Crystal; Space group; Functional; Opaque-surface solar absorptance α_sol [%]
SrLaPdSn₃; Fmmm; ML-r2SCAN meta-GGA; 50.4
La₂RuPtSi₂; P4̄m2; ML-r2SCAN meta-GGA; 49.7
Cr₅Nb; Cmmm; ML-r2SCAN meta-GGA; 44.8
LaYb24In2Ga14Ni4; P4mm; ML-r2SCAN meta-GGA; 40.9
LaYMn2Zn4; Amm2; ML-r2SCAN meta-GGA; 40.7
NdCdGa; P6̄2m; ML-r2SCAN meta-GGA; 42.6
Ti₂Fe₂Co₂InZn; P4̄m2; ML-r2SCAN meta-GGA; 45.1
Ca4PdIn3; P4/mmm; ML-r2SCAN meta-GGA; 31.0